Estimates from a network trained on simulations for possibly hypothetical materials.

manganese(II) selenate (#15), O self-interstitial (O(i)) by ML-r2SCAN with HSE06 band edges (remark: further charges may be stable) => (0/-) charge transition level above the VBM 1.77 eV
amorphous Ge28S36Sb21Te15 by ML-r2SCAN+rVV10 (remark: a learned potential made the glass) => formation energy per atom (E_form) -0.09 eV per atom
amorphous Si0.81Al0.19OxNy (N/(N+O) = 0.19) by ML-HSE06 hybrid DFT (remark: a learned potential made the glass) => estimated band gap including tail states 5.06 eV
bismuth(01-12)–1L germanium selenide interface by ML-r2SCAN+rVV10 => unrelaxed interfacial cleavage energy 0.44 J m-2
SrZr0.5Sn0.5O3/potassium tantalate, pseudomorphic on KTaO3(001) by an ML model of a dielectric-dependent hybrid + SOC (remark: this method failed a lab check) => CBO (KTaO3 − SrZr0.5Sn0.5O3) -2.66 eV
amorphous Y50Si50 oxynitride with 12% N by ML-r2SCAN+rVV10 (remark: a learned potential made the glass) => density 4.01 g cm⁻³
Ce2NiGe3 (#191) by ML-r2SCAN meta-GGA => shear modulus 59 GPa
ordered GeSe0.8S0.2 (#160), P atom occupying a Ge lattice site (PGe), in the growth environment that most promotes this defect by ML-r2SCAN+rVV10 with HSE06 band edges (remark: further charges may be stable) => formation energy (EF = Eg/2) 0.96 eV
Sr6In3Ga10Au6O2 (Amm2) by ML-r2SCAN meta-GGA => shear modulus 33.8 GPa
BaPbGeO4 (#19), (010) surface by ML-r2SCAN meta-GGA => ionization energy 6.09 eV
Zr3TiN5 (#63) by ML-r2SCAN meta-GGA => incompressibility 245 GPa
amorphous Ge4Sb28Se62Si6 by ML-r2SCAN+D3 (remark: a learned potential made the glass) => formation energy per atom (ΔEf) -0.23 eV per atom
iridium triphosphide (110) on a tetragonal barium titanate (110) substrate by ML-r2SCAN+rVV10 with HSE06 band edges => VBO (IrP3 − BaTiO3) 3.58 eV
Mg2Sn3O8 (#12), (40-1) surface by ML-r2SCAN meta-GGA => ionization energy 7.00 eV
Ta on β-Ga2O3(001) by ML-r2SCAN meta-GGA => interfacial energy γ -1.33 J m-2
La2ScGe2 (#71) by ML-r2SCAN meta-GGA (remark: without LO-TO splitting) => highest phonon wavenumber at q = 0 (without LO–TO splitting) 210 cm-1